Learned estimates of DFT results for possibly hypothetical materials (not simulated directly):

compound & symmetry & theory & lattice contribution to the thermal conductivity at 300 K (directional average, single isotope per element, r2SCAN + BTE) [W/m-K] \\
\hline
LiMgPS4 & I-4 & ML-r2SCAN & 4 \\